MoB on AlGaAs2(110) / ML-r2SCAN with HSE06 band edges (remark: this method failed a lab check) / electron barrier height: 0.72 eV
CaIn2Pd2 intermetallic (Fm-3m) / ML-PBEsol + spin-orbit coupling / room-temperature resistivity: 13.8 micro-ohm cm
amorphous Si59Al32B9 oxide / ML-r2SCAN with HSE06's shift (remark: a learned potential made the glass; this method failed a lab check) / estimated E_Tauc: 6.71 eV
Cu (Fm-3m), dilute Ti solute / ML-DFT-r2SCAN / enthalpy of dissolution of the solute from its elemental form: 0.26 eV
Cr7GaFe56Ir2 intermetallic (P-31m) / ML-DFT-r2SCAN / bulk modulus B0: 163 GPa
RhSc2Ta4Bi2 (I4/mmm), (001) surface / ML-DFT-r2SCAN / WF: 3.42 eV
LaMg3 intermetallic (Pm-3m), (111) slab / ML-RPBE / RPBE adsorption energy of H: -0.55 eV
interface of In0.1875Al0.125Ga0.6875As0.8125P0.1875 with InxGa1−xAs (x = 0.5) grown on InSb(001) / ML-HSE06 + spin-orbit coupling (remark: this method failed a lab check) / conduction band discontinuity ΔEc (positive if higher in the second layer): -0.11 eV
SrS3 (P-421m), Cl on S's site / ML-DFT-HSE06 (remark: further charges may be stable) / (+1/0) defect level above the top of the valence band: 0.69 eV
magnesium molybdenum ruthenium oxide Mg7Mo7RuO9 (Pbam) / ML-DFT-r2SCAN / shear modulus: 122 GPa
sodium actinium bismuth telluride Na3AcBi2Te6 (C2/m) / ML-r2SCAN+rVV10 / shear modulus: 18.8 GPa
amorphous Al2O3/largely disordered HfZr interface / ML-DFT-r2SCAN (remark: a learned potential made the glass; this method failed a lab check) / effective gate work function φm,eff: 3.60 eV
barium yttrium molybdenum oxide Ba3Y2MoO9 (P-3m1) / ML-DFT-r2SCAN / average linear thermal expansivity at T = 300 K: 9.6 ppm/K
K8Fe2Te3S3 (C2/c) / ML-DFT-r2SCAN / effective hole mass: 24.9 m₀
film of PtGa2 on Si(001) / ML-r2SCAN with HSE06 band edges (remark: this method failed a lab check) / electron barrier height: 0.72 eV
NpScMnInF6 (P21) / ML-DFT-HSE06 / ε_inf: 3.26